# Machine-learning estimates for materials that may not exist

triclinic EuCsSbN3 (#2)
functional: ML-hybrid DFT (HSE06)
estimated band gap Eg: 1.60 eV

Ag3Ac(AsO4)2 (P-3m1)
functional: ML-hybrid DFT (HSE06)
estimated band gap Eg: 3.05 eV

Ca3Ni4Sn2P2 (Cmcm)
functional: ML-hybrid DFT (HSE06)
estimated band gap Eg: 0.00 eV

trigonal Bi3TeSe2 (#164)
functional: ML-HSEsol
estimated band gap Eg: 0.00 eV

cubic Mn7O8 (#225)
functional: ML-hybrid DFT (HSE06)
estimated band gap Eg: 2.06 eV

monoclinic La6GeTe5 (#12)
functional: ML-hybrid DFT (HSE06)
estimated band gap Eg: 0.00 eV

orthorhombic YGdO3 (#74)
functional: ML-GW (G0W0 from r2SCAN)
estimated band gap Eg: 5.63 eV

Cd27Be6Ga2S35 (Cm)
functional: ML-QSGW
estimated band gap Eg: 1.86 eV